Formula  Space group  System  Method  Remark  Result
a-Ga–Al–O (36.4 at.% Ga, 3.6 at.% Al and 60 at.% O)  -  -  ML-r2SCAN+rVV10  a learned potential made the glass  formation energy E_f -2.1 eV/atom
ZrCuTe₃Pd₁₃Rh  Amm2, #38  -  ML-DFT (r2SCAN)  -  predicted band-gap energy 0.0 eV
NiCo₃O₈  C2/m, #12  -  ML-hybrid DFT (HSE06)  -  electronic dielectric constant 8.0
Ba₃Sn₂VO₉  C2/m, #12  -  ML-hybrid DFT (HSE06)  -  predicted band-gap energy 2.9 eV
Cu3Al4AsS6  R3  at 300 K  ML-DFT (r2SCAN)  -  isotopically pure lattice thermal conductivity 6 W/mK
SrTiSi2O7  Cmcm  -  ML-DFT (r2SCAN)  -  hole effective mass 2.8 mₑ
Ca3Pd4Ge4  Immm  -  ML-DFT (r2SCAN)  -  K_0 89 GPa
VCoBe₉Si₂  Pm, #6  -  ML-DFT (r2SCAN)  -  K_0 152 GPa
HgBe₇Te₈  C2, #5  Hᵢ  an ML model of the study of a defect (r2SCAN, against HSE06's band edges)  further charges may be stable  defect formation energy (DFE) with E_F at the center of the band gap, under defect-favoring growth conditions 1.6 eV
lithium triniobate (010) surface  P2₁/c, #14  -  an ML model of the study of adsorption in HSE06+D4 (starting from r2SCAN's structures)  -  E_ads of CO (HSE06+D4) -0.5 eV
CuP amorphous alloy (atomic ratio Cu:P = 92:8)  -  -  ML-DFT (r2SCAN)  a learned potential made the glass; the modulus is about 15% above a fully relaxed glass's  modulus of elasticity in tension 87 GPa
Ag₂CdGeTe₄  I4̄, #82  -  ML-DFT (r2SCAN)  -  K_0 43 GPa
Ca2Pt2AsP  Pmc21  -  ML-DFT (r2SCAN)  -  K_0 96 GPa
Im-3m Nb(110) on R-3c Ba3W2O9(01-12)  -  -  ML-r2SCAN+rVV10 with HSE06 band edges  this method failed a lab check  n-type SBH 0.8 eV
Ta(110)/1L-MoS₂  -  -  ML-r2SCAN+rVV10 with HSE06 band edges  this method failed a lab check  n-type SBH 0.9 eV
largely disordered PtSc on a-Al₂O₃, with 2 interfacial O atoms per nm²  -  -  ML-DFT (r2SCAN)  a learned potential made the glass; this method failed a lab check  effective work function (EWF) 3.6 eV
Al₆Ge₄O₁₅ (112̄3) surface  R3, #146  from the bulk band edges  ML-hybrid DFT (HSE06)  -  ionisation energy 7.4 eV
Na₄Mo₃O₈  C2, #5  -  ML-r2SCAN+U+rVV10  -  enthalpy of formation -2.0 eV/atom
amorphous Hf47Se31Zn11Mg11 oxide  -  -  ML-DFT (r2SCAN)  a learned potential made the glass  total dielectric constant (electronic + ionic) 14
BaFe(SO₄)₂  P1̄, #2  at a temperature of 300 K  ML-r2SCAN+U  -  isotopically pure lattice thermal conductivity 1.5 W/mK
Sr₄CaCd₅O₁₅  P4/m, #83  -  ML-r2SCAN+U  -  shear modulus μ 44 GPa
ordered Ge₀.₂₅Si₀.₇₅  P4̄m2, #115  Sb_Ge  ML-r2SCAN with HSE06 band edges  further charges may be stable  (0/-) charge transition level above the VBM 1.3 eV
Sr₂TlWO₆  P2₁/c, #14  V_Tl, in the growth limit that most favours this defect  ML-r2SCAN with HSE06 band edges  further charges may be stable  energy of defect formation with the Fermi level at the gap centre 0.2 eV
amorphous Zr52Sb16S32  -  -  ML-r2SCAN+rVV10  a learned potential made the glass  modulus of elasticity in tension 89 GPa